Estimates, from a fitted model

ML-estimated formation enthalpy [eV/atom]
Cr2V33Ce3 | -0.01
Sc2Fe4Ge2O13 | -2.30
V2PdO6 | -1.95
Fe17Lu2 | -0.06
phosphorus pentaiodide (PI5) | -0.08
Sr4Cu2B3H3F24 | -3.07
TaRh1.99Co0.01 | -0.54
Fm-3m Rb2SiCl6 | -1.85
MnSe4 | -0.37
P6/mmm Al0.8455Tl0.0445B2 | -0.10
barium hexafluorohafnate (BaHfF6) | -4.14
P21/c GaCs3H6 | -0.29
Sn3Bi | -0.06
YbKO2 | -3.01
P-1 Ni11Al6 | -0.50
Pa-3 RuI4 | -0.17
P42/mnm PtHf2 | -0.89
SmFO | -4.18
La3Tm2H15 | -0.61
MgK3Se2F13 | -2.54
RbAlSi2O6 | -3.14
MgH8SeO8 | -1.26
Er23La6 | -0.07
Pm-3m Mn3Br | -0.39